A fitted model's guesses for real and hypothetical materials (not simulated directly)

ML-DFT-r2SCAN gives amorphous Ti65N15Zn20 (remark: a learned potential made the glass) a formation energy per atom (E_form) of -0.53 eV/atom.
ML-r²SCAN+rVV10 predicts that amorphous NbLaOx (Nb:La = 51:49) (remark: a learned potential made the glass) has a formation energy per atom (E_form) of -3.35 eV/atom.
ML-r²SCAN+rVV10 gives amorphous W–As–Te (7 at.% W, 32 at.% As and 61 at.% Te) (remark: a learned potential made the glass) a formation energy per atom (E_form) of 0.08 eV/atom.
ML-r²SCAN+rVV10 gives amorphous Hf-Sc-Si-O-N (cation ratio Hf:Sc:Si = 56:34:10, N/(N+O) = 0.26) (remark: a learned potential made the glass) a formation energy per atom (E_form) of -3.13 eV/atom.
ML-r²SCAN+rVV10 predicts that amorphous HfZrYTiOx (Hf:Zr:Y:Ti = 64:22:9:5) (remark: a learned potential made the glass) has a formation energy per atom (E_form) of -3.72 eV/atom.
ML-r²SCAN+rVV10 gives amorphous SiSrLaOx (Si:Sr:La = 61:29:10) (remark: a learned potential made the glass) a formation energy per atom (E_form) of -3.21 eV/atom.
ML-r²SCAN+rVV10 predicts that amorphous Sb35Si29Te36 (remark: a learned potential made the glass) has a formation energy per atom (E_form) of 0.09 eV/atom.
ML-DFT-r2SCAN predicts that amorphous Fe48Co41Zr11 (remark: a learned potential made the glass) has a formation energy per atom (E_form) of 0.02 eV/atom.